Machine-learning estimates, not calculations

estimated r2SCAN+rVV10 gives P63/mmc Be(0001) grown on P3121 Se(10-10) (remark: this method failed a lab check: work of separation) a work of separation of 1.32 J/m². estimated r2SCAN+rVV10 predicts that I41md TaP(001) grown on P63/mmc ScAl3C3(0001) (remark: this method failed a lab check: work of separation) has a work of separation of 2.78 J/m². estimated r2SCAN+rVV10 gives Pm-3m LaMg(110) grown on P63/mmc MoSe2(0001) (remark: this method failed a lab check: work of separation) a work of separation of 0.96 J/m². estimated r2SCAN+rVV10 gives P63/mmc Ti2InN(0001) grown on Cmc21 Mg2PN3(100) (remark: this method failed a lab check: work of separation) a work of separation of 1.55 J/m². estimated r2SCAN+rVV10 gives Pnma NiSi(111) grown on I41md NbP(101) a work of separation of 3.72 J/m². estimated r2SCAN+rVV10 gives Fd-3m LaNi2(100) grown on Pnma HfSi(110) a work of separation of 3.04 J/m². estimated r2SCAN+rVV10 gives I4/m Nb5Se4(110) grown on Cmmm Ta5B6(010) a work of separation of 2.26 J/m². estimated r2SCAN+rVV10 predicts that Pm-3m YAg(110) grown on R-3m LiPb(11-20) has a work of separation of 1.71 J/m². estimated r2SCAN+rVV10 predicts that P6/mmm TaB2(0001) grown on P4/nmm CuMnAs(001) has a work of separation of 4.46 J/m². estimated r2SCAN+rVV10 predicts that Pm-3m RuAl(100) grown on Pn-3m SiC2N4(100) (remark: this method failed a lab check: work of separation) has a work of separation of 2.65 J/m². estimated r2SCAN+rVV10 predicts that P21212 Pd7Se4(110) grown on P63/mmc WB2(0001) has a work of separation of 4.04 J/m². estimated r2SCAN+rVV10 gives R-3 CaMgC2O6(10-11) on R-3m NaScO2(0001) a work of separation of 1.1 J/m². estimated r2SCAN+rVV10 predicts that Fm-3m Au(100) grown on I4/mmm Gd2BiO2(001) has a work of separation of 2.7 J/m². estimated r2SCAN+rVV10 predicts that P212121 BeO2H2(001) grown on R-3m BaTiF6(11-20) has a work of separation of 0.54 J/m². estimated r2SCAN+rVV10 gives Im-3m Nb(100) grown on Pm-3m LaZn(110) a work of separation of 2.78 J/m². estimated r2SCAN+rVV10 predicts that Re(0001) in contact with layered boron nitride-type BN(0001) (remark: this method failed its lab check) has a work of separation of 0.57 J/m². estimated r2SCAN+rVV10 gives Tl(0001) in contact with LaInO3(001) (remark: this method failed a lab check: a work of adhesion's change between two substrates) a work of separation of 0.7 J/m². estimated r2SCAN+rVV10 gives I4/m Hf5Te4(110) grown on R-3m Sr2NI(10-14) (remark: this method failed a lab check: work of separation) a work of separation of 0.6 J/m². estimated r2SCAN+rVV10 predicts that Cmcm LaRh(010) grown on Fm-3m NiSi2(111) has a work of separation of 2 J/m². estimated r2SCAN+rVV10 predicts that Os(0001) in contact with InTaO4(−111) (remark: this method failed a lab check: a work of adhesion's change between two substrates) has a work of separation of 1.55 J/m². estimated r2SCAN+rVV10 predicts that Pa-3 PtAs2(110) grown on P63mc AlN(11-20) has a work of separation of 1.22 J/m². estimated r2SCAN+rVV10 predicts that P42/mnm MoO2(001) grown on P-1 Ca2V2O7(100) (remark: this method failed a lab check: work of separation) has a work of separation of 1.59 J/m². estimated r2SCAN+rVV10 predicts that Pm-3m PbTiO3(100) grown on I-42d CuInSe2(101) has a work of separation of 0.61 J/m². estimated r2SCAN+rVV10 predicts that R-3m Ti5Al2C3(0001) grown on P6/mmm BaAg5(0001) has a work of separation of 3.08 J/m². estimated r2SCAN+rVV10 gives C2/m TaSb2(10-1) grown on P3121 GeO2(01-11) (remark: this method failed a lab check: work of separation) a work of separation of 1.65 J/m². estimated r2SCAN+rVV10 gives Fd-3m TiW(100) [bcc (100)] grown on Pnma NiSi(001) a work of separation of 4.39 J/m². estimated r2SCAN+rVV10 predicts that I4/mmm ZrH2(112) grown on Pnma Sr2Ge(001) (remark: this method failed a lab check: work of separation) has a work of separation of 1.39 J/m². estimated r2SCAN+rVV10 gives La(001) on SrO(001) (rock salt structure) (remark: this method failed a lab check: a work of adhesion's change between two substrates) a work of separation of 0.95 J/m². estimated r2SCAN+rVV10 predicts that Pm-3m ScAl3(100) grown on R-3m Al4C3(0001) (remark: this method failed a lab check: work of separation) has a work of separation of 1.22 J/m². estimated r2SCAN+rVV10 gives R3m NiS(02-21) grown on F-43m ZnTe(110) (remark: this method failed a lab check: work of separation) a work of separation of 0.51 J/m². estimated r2SCAN+rVV10 predicts that La(001) on BaF2(110) (fluorite structure) (remark: this method failed a lab check: a work of adhesion's change between two substrates) has a work of separation of 0.67 J/m². estimated r2SCAN+rVV10 gives CoAl(110) in contact with V-terminated V3Si(001) (remark: this method has passed no lab check, and failed one on pairs that react) a work of separation of 3.75 J/m².